ML estimates for known or invented materials (not first-principles results):

When YMnC2 (Amm2, no. 38) is calculated with ML-r2SCAN, the ρ(300 K) is 74 μΩ cm. We ran ML-r2SCAN on V4GeN3 (P63/mmc, no. 194) and found that its ρ(300 K) is 54 μΩ cm. When Zr4AlP7 (P-6m2) is calculated with ML-PBEsol, the ρ(300 K) is 35.1 μΩ cm. When ScPd4In2 (I4/mmm, no. 139) is calculated with ML-r2SCAN, the ρ(300 K) is 13.8 μΩ cm. We ran ML-r2SCAN on Y3Zr2Te (P-3m1) and found that its ρ(300 K) is 132 μΩ cm. When Mn6Ga2N (P4/mmm, no. 123) is calculated with ML-r2SCAN, the ρ(300 K) is 48 μΩ cm. We ran ML-r2SCAN on Nb5CuB3 (P-1, no. 2) and found that its ρ(300 K) is 44.0 μΩ cm. We ran ML-PBEsol on Ca2Zn3Ga5 (P-4m2, no. 115) and found that its ρ(300 K) is 14.3 μΩ cm. We ran ML-r2SCAN on Pd3AlH (Pnnm, no. 58) and found that its ρ(300 K) is 11.8 μΩ cm. We ran ML-r2SCAN on TbPd2IrB (P4mm, no. 99) and found that its ρ(300 K) is 13.9 μΩ cm. We ran ML-r2SCAN on MoTe (R-3m, no. 166) and found that its ρ(300 K) is 141 μΩ cm. When EuNiSi3 (I4mm, no. 107) is calculated with ML-PBEsol, the ρ(300 K) is 22.5 μΩ cm. We ran ML-r2SCAN on HfSiS (P4/nmm) and found that its ρ(300 K) is 17.8 μΩ cm. We ran ML-PBEsol + spin-orbit coupling on molybdenum diphosphide (MoP2) (C2/m, no. 12) and found that its ρ(300 K) is 44.7 μΩ cm. When LaAuSn (P-62m) is calculated with ML-PBEsol + spin-orbit coupling, the ρ(300 K) is 66 μΩ cm. We ran ML-PBEsol on Mn7Fe2Cu3B11 (Cmm2, no. 35) and found that its ρ(300 K) is 48 μΩ cm. We ran ML-r2SCAN on RhNiGa2 (Fm-3m, no. 225) and found that its ρ(300 K) is 19.7 μΩ cm. We ran ML-r2SCAN on ZrOs (Pm-3m) and found that its ρ(300 K) is 3.80 μΩ cm. We ran ML-r2SCAN on TiNi2Hg3 (Fd-3m, no. 227) and found that its ρ(300 K) is 44.4 μΩ cm. When Hf6ZrAl9V2Ni3Pt6 (P-1) is calculated with ML-r2SCAN, the ρ(300 K) is 80 μΩ cm. We ran ML-PBEsol + spin-orbit coupling on CaCuPb (P-62m, no. 189) and found that its ρ(300 K) is 28.6 μΩ cm. We ran ML-r2SCAN on antiperovskite Co3CuN and found that its ρ(300 K) is 36.3 μΩ cm. We ran ML-r2SCAN on Pr4Pd2N (Fd-3m, no. 227) and found that its ρ(300 K) is 169 μΩ cm. When Mg2CoSn2 (P21/m, no. 11) is calculated with ML-r2SCAN, the ρ(300 K) is 45.5 μΩ cm. When SmHf (Pmma) is calculated with ML-r2SCAN, the ρ(300 K) is 88 μΩ cm. When Ti2Al2InCo3Se2 (Fm-3m, no. 225) is calculated with ML-PBEsol + spin-orbit coupling, the ρ(300 K) is 106 μΩ cm. We ran ML-r2SCAN on Pt5CuIn2 (Pbam) and found that its ρ(300 K) is 21.4 μΩ cm. We ran ML-PBEsol + spin-orbit coupling on Hf4AlZn8Ga5 (I4/mcm, no. 140) and found that its ρ(300 K) is 23.9 μΩ cm. When RuRh4Ge6 (I-42m, no. 121) is calculated with ML-PBEsol, the ρ(300 K) is 54 μΩ cm. When YPd4Au5 (C2/m, no. 12) is calculated with ML-PBEsol, the ρ(300 K) is 9.4 μΩ cm. We ran ML-PBEsol on La3RuPt2 (P4/mmm, no. 123) and found that its ρ(300 K) is 22.7 μΩ cm. When Ag4Zr3Al2 (P4/mmm, no. 123) is calculated with ML-r2SCAN, the ρ(300 K) is 31.6 μΩ cm.